formula  theory  remark  conduction band offset of the second layer with respect to the first layer [eV]
Al$_{0.9375}$In$_{0.0625}$As–Ga$_{0.125}$Al$_{0.875}$As heterointerface, strained to Ge (110)  ML-HSE06 + spin-orbit coupling  this method failed a lab check  0.1
AlP$_{0.6875}$As$_{0.3125}$–Ga$_{0.375}$Al$_{0.625}$P heterointerface, strained to Al$_{0.75}$Ga$_{0.25}$P (001)  ML-HSE06 + spin-orbit coupling  this method failed a lab check  0.2